Estimated by a model fitted to DFT

When a nearest-neighbor pair of a Be_Hf substitution and an As_Hf substitution in monoclinic HfO2 is calculated with estimated HSE06, the binding energy with the Fermi level at the conduction band's bottom is -0.58 eV.

When the Ta_Si-Si_i pair in β-Si3N4 is calculated with surrogate HSE06, the binding energy for all-neutral constituents is 2.04 eV.

When one F atom in an interstitial position as a nearest neighbour of one N atom in place of a host O atom in alpha-Al2O3 in R-3c is calculated with ML-HSE06, the energy lowering upon pairing, N_O(+3) + F_i(0) → N_O–F_i(+3) is 2.4 eV.

When a nearest-neighbor pair of a Be_Si substitution and substitutional boron on the carbon sublattice in 3C-SiC is calculated with ML-estimated HSE06, the binding energy (positive if they attract) (between neutral defects) is 1.7 eV.

We ran ML-HSE06 on an As_O substitution next to an In interstitial in bixbyite In2O3 and found that its binding energy (positive if they attract) (between neutral defects) is 2.3 eV.

We ran ML-predicted HSE06 on a B_Ca substitution paired with an extra, interstitial F atom in α-CaF2 and found that its binding energy with the Fermi level at mid-gap is 1.37 eV.

We ran ML-estimated HSE06 on Pd at a site normally held by Si as a nearest neighbour of a single C interstitial in diamond cubic Si and found that its binding energy (positive if they attract) (Pd_Si(0) + C_i(0) → Pd_Si–C_i(0)) is 1.6 eV.

We ran ML-estimated HSE06 on phosphorus replacing a zirconium atom next to scandium substituting for silicon in zircon-type ZrSiO4 and found that its binding energy, neutral complex from neutral partners is 5.35 eV.

We ran estimated HSE06 on an interstitial Be atom with P on the Ge sublattice as its nearest neighbour in germanium and found that its charge-neutral pair binding energy is 0.46 eV.

When As at a site normally held by O and substitutional In on the Si site on neighbouring sites in HfSiO4 in I41/amd is calculated with ML-estimated HSE06, the binding energy (positive if they attract) (between neutral defects) is 2.94 eV.

We ran ML-HSE06 on Cu on B's site next to S on N's site in h-BN and found that its neutral binding energy is 5.67 eV.

When the 1NN complex of Be on the La sublattice with Ge at a site normally held by Al in rhombohedral LaAlO3 is calculated with ML-predicted HSE06, the association energy for Be_La(-1) + Ge_Al(+1) → Be_La–Ge_Al(0) is 0.34 eV.

We ran ML-predicted HSE06 on a nearest-neighbor pair of a Na_i interstitial and substitutional carbon on the boron sublattice in zinc-blende BAs and found that its neutral binding energy is 1.18 eV.

When substitutional W on the Ga sublattice paired with Y substituting for Ga in zinc-blende GaSb is calculated with ML-predicted HSE06, the binding energy (positive if they attract) (W_Ga(+1) + Y_Ga(0) → W_Ga–Y_Ga(+1)) is 0.09 eV.

When Zn on Ga's site next to interstitial Ni in zinc-blende GaP is calculated with surrogate HSE06, the neutral binding energy is 1.18 eV.

When Zr occupying one Zn site and the H interstitial on neighbouring sites in B4 ZnO is calculated with ML-estimated HSE06, the pair binding energy (Zr_Zn(+2) + H_i(+1) → Zr_Zn–H_i(+3)) is -0.9 eV.